Surrogate-model predictions:

ML-r2SCAN+rVV10 run on interface between NiAl(110) and LaInO3(001) (orthorhombic perovskite structure) (remark: this method failed a lab check) finished: work of adhesion W_ad (at most 2γ_metal) = 1.82 J/m²
ML-r2SCAN+U run on MgGe4O5 in Immm finished: ∂E_g/∂p = -91 meV/GPa